Sc4BN5 (P21), B on Sc's site
functional: ML-r2SCAN with HSE06 band edges
remark: further charges may be stable
(+1/0) level relative to the valence band maximum: 0.19 eV

SiSeS (Cmmm), B on Si's site
functional: ML-r2SCAN+rVV10 with HSE06 band edges
remark: further charges may be stable
(+1/0) level relative to the valence band maximum: 0.44 eV

Mg2TeSe (I-42d), C on Se's site
functional: ML-r2SCAN+rVV10 with HSE06 band edges
remark: further charges may be stable
(+1/0) level relative to the valence band maximum: 0.72 eV

Ca3SeS2 (P-3m1), Br on S's site
functional: ML-r2SCAN with HSE06 band edges
remark: further charges may be stable
(+1/0) level relative to the valence band maximum: 3.06 eV

Pd3Ta2Se8 (Pbam), Cl-for-Se substitution
functional: ML-HSE06 hybrid DFT
remark: further charges may be stable
(+1/0) level relative to the valence band maximum: 0.90 eV

AlF3 (R-3c), F vacancy
functional: ML-DD-RSH-CAM
remark: further charges may be stable
(+1/0) level relative to the valence band maximum: 8.97 eV

Mg3CuO4 (Pmmm), interstitial Cu
functional: ML-HSE06 hybrid DFT
remark: further charges may be stable
(+1/0) level relative to the valence band maximum: 3.00 eV

neodymium nitride (P63mc), interstitial H
functional: ML-HSE06 hybrid DFT
remark: further charges may be stable; 4f levels left out
(+1/0) level relative to the valence band maximum: 1.87 eV

AlIn2As3 (I-4m2), As interstitial
functional: ML-r2SCAN with HSE06 band edges
remark: further charges may be stable
(+1/0) level relative to the valence band maximum: 0.69 eV

copper niobium sulfide (P-43m), Cl-for-S substitution
functional: ML-r2SCAN with HSE06 band edges
remark: further charges may be stable
(+1/0) level relative to the valence band maximum: 1.72 eV

Sr7Hf(AsO3)6 (R-3), Sn on As's site
functional: ML-HSE06 hybrid DFT
remark: further charges may be stable
(+1/0) level relative to the valence band maximum: 1.56 eV

MoDyO3 (Pnma), O vacancy
functional: ML-r2SCAN with HSE06 band edges
remark: further charges may be stable; 4f levels left out
(+1/0) level relative to the valence band maximum: 1.36 eV